Task: estimate the ML-r2SCAN+rVV10 result for the R3̄m Ge₄As₂Te₇(0001)/I4̄2d CuInS₂(110) interface (remark: this method failed a lab check).
Answer: work of separation W_sep 0.35 J m-2

Q: What does ML-r2SCAN+rVV10 give for the I4̄2d SiO₂(101)/Pnnm In₄Se₃(100) interface (remark: this method failed a lab check)?
A: The work of separation W_sep is 1.43 J m-2.

Task: estimate the ML-r2SCAN+rVV10 result for Pm-3m Ca3BiN(110) on P63/mmc BaRbSb(10-10) (remark: this method failed a lab check).
Answer: work of separation W_sep 0.72 J m-2

Q: What does ML-r2SCAN+rVV10 give for the P6₃/mcm Zr₅Al₃C(0001)/P2₁/c Ba₂Bi₂O₅(101̄) interface (remark: this method failed a lab check)?
A: The work of separation W_sep is 2.90 J m-2.

Task: estimate the ML-r2SCAN+rVV10 result for the I4₁md TaAs(001)/Pm3̄m HoTl(100) interface, fit 3 (remark: this method failed a lab check).
Answer: work of separation W_sep 3.75 J m-2

Task: estimate the ML-r2SCAN+rVV10 result for P-3m1 La2O2S(01-11) on P21/m ZrSe3(001) (remark: this method failed a lab check).
Answer: work of separation W_sep 0.37 J m-2

Q: What does ML-r2SCAN+rVV10 give for the Fm3̄m ScS(100)/Fd3̄m PrPt₂(110) interface (remark: this method failed a lab check)?
A: The work of separation W_sep is 1.90 J m-2.

Q: What does ML-r2SCAN+rVV10 give for the R3̄m CdCN₂(112̄0)/P6₃/mmc MoS₂(0001) interface (remark: this method failed a lab check)?
A: The work of separation W_sep is 0.39 J m-2.

Task: estimate the ML-r2SCAN+rVV10 result for the Pnma Cr₃C(001)/Pmc2₁ AlGaN₂(010) [wurtzite (10-10)] interface (remark: this method failed a lab check).
Answer: work of separation W_sep 3.68 J m-2

Task: estimate the ML-r2SCAN+rVV10 result for the P6₃/mmc Tm(0001)/R3̄m RbLaO₂(101̄4) interface (remark: this method failed a lab check).
Answer: work of separation W_sep 1.21 J m-2

Task: estimate the ML-r2SCAN+rVV10 result for Pnma Pt2Ge3(100) on Immm Ti3B4(001) (remark: this method failed a lab check).
Answer: work of separation W_sep 3.54 J m-2

Q: What does ML-r2SCAN+rVV10 give for P3221 SiO2(10-10) on Ia-3 Lu2O3(100) (remark: this method failed a lab check)?
A: The work of separation W_sep is 2.67 J m-2.